rhombohedral RbHoS2(11-20)/monoclinic TaON(11-1) interface
functional: ML-r2SCAN+rVV10 with HSE06 band edges
remark: 4f levels left out
valence band offset Ev(RbHoS2) − Ev(TaON): 0.98 eV

β-Ba2TiO4(010)/rhombohedral RbLaO2(0001) interface
functional: ML-r2SCAN+rVV10 with HSE06 band edges
valence band offset Ev(Ba2TiO4) − Ev(RbLaO2): -1.72 eV

tetragonal La2O2Te(101)/chalcopyrite AgGaTe2(101) interface
functional: ML-r2SCAN+rVV10 with HSE06 band edges
valence band offset Ev(La2O2Te) − Ev(AgGaTe2): 0.39 eV

R-3m B6O(0001) on R-3c Al2O3(01-12)
functional: ML-r2SCAN+rVV10 with HSE06 band edges
valence band offset Ev(B6O) − Ev(Al2O3): 2.54 eV

rhombohedral NaHF2(01-12)/rhombohedral LaAlO3(10-14) interface
functional: ML-r2SCAN+rVV10 with HSE06 band edges
valence band offset Ev(NaHF2) − Ev(LaAlO3): -3.85 eV

Cmc21 Bi2SiO5(100) on Fm-3m MgS(100)
functional: ML-r2SCAN+rVV10 with HSE06 band edges
valence band offset Ev(Bi2SiO5) − Ev(MgS): -1.32 eV

cubic PbS(111)/rhombohedral BaTiO3(11-20) interface
functional: ML-r2SCAN+rVV10 with HSE06 band edges
valence band offset Ev(PbS) − Ev(BaTiO3): 2.95 eV

rhombohedral MoS2(0001)/trigonal MgAl2C2(0001) interface
functional: ML-r2SCAN+rVV10 with HSE06 band edges
valence band offset Ev(MoS2) − Ev(MgAl2C2): -0.71 eV